# Machine-learning estimates

## Sn2SrO5 in Cmcm, native tin interstitial
ML-DFT-HSE06 results
remark: further charges may be stable
(1+/0) level relative to the valence band maximum: 3.32 eV